FeIrF2 (P4/mmm) / ML-r2SCAN meta-GGA / position of the reflectivity dip 513 nm
HfZrAuTl (P4mm) / ML-r2SCAN meta-GGA / position of the reflectivity dip 475 nm
La₂AgSi (P2₁/m) / ML-r2SCAN meta-GGA / position of the reflectivity dip 541 nm
Ba₃Au₂Zn (P4/mmm) / ML-r2SCAN meta-GGA / position of the reflectivity dip 464 nm
Ba2Cu2Sc (Immm) / ML-r2SCAN meta-GGA / position of the reflectivity dip 438 nm
TiNiP2 (Pnma) / ML-r2SCAN meta-GGA / position of the reflectivity dip 511 nm
WNiIr₂ (P4/mmm) / ML-r2SCAN meta-GGA / position of the reflectivity dip 552 nm
Zn₂FeO₂ (P3̄m1) / ML-r²SCAN+U / position of the reflectivity dip 501 nm
Th₃Mg₈ZrSi₈ (P4/mmm) / ML-r2SCAN meta-GGA / position of the reflectivity dip 500 nm
V16SiC4 (C2/m) / ML-r2SCAN meta-GGA / position of the reflectivity dip 491 nm
Sr₂MgAu₄Si₃ (P4̄m2) / ML-r2SCAN meta-GGA / position of the reflectivity dip 621 nm
Sc₈P₃NO₃ (R3̄m) / ML-r2SCAN meta-GGA / position of the reflectivity dip 528 nm
Er₆Mg₂₃C (Fm3̄m) / ML-r2SCAN meta-GGA / position of the reflectivity dip 585 nm
TaIn₂ (P2₁/c) / ML-r2SCAN meta-GGA / position of the reflectivity dip 519 nm
BaCaRhSi (R3m) / ML-r²SCAN+rVV10 / position of the reflectivity dip 563 nm
YBiFSe (R3m) / ML-r2SCAN meta-GGA / position of the reflectivity dip 529 nm
SrCa₁₅ (P4/mmm) / ML-r2SCAN meta-GGA / position of the reflectivity dip 501 nm
Zr₂VMg (P4/mmm) / ML-r2SCAN meta-GGA / position of the reflectivity dip 497 nm
Sc₄Ni₂CuGa (R3̄m) / ML-r2SCAN meta-GGA / position of the reflectivity dip 605 nm
YAl₂AgGe₃Pd₃ (P4̄m2) / ML-r2SCAN meta-GGA / position of the reflectivity dip 511 nm
LuNiSn₄ (Cmmm) / ML-r2SCAN meta-GGA / position of the reflectivity dip 438 nm
ScNbGa₂ (Cm) / ML-r2SCAN meta-GGA / position of the reflectivity dip 506 nm
BaCu2Mg2 (I4/mmm) / ML-r2SCAN meta-GGA / position of the reflectivity dip 455 nm
V₃CuAg₂Pd₆ (C2/m) / ML-r2SCAN meta-GGA / position of the reflectivity dip 535 nm